ML estimates for real and hypothetical materials (not simulated directly).

With ML-r2SCAN with HSE06 band edges, we obtain for the LaOs₂/SiGe(110) contact (remark: this method failed a lab check) a hole barrier of 0.3 eV.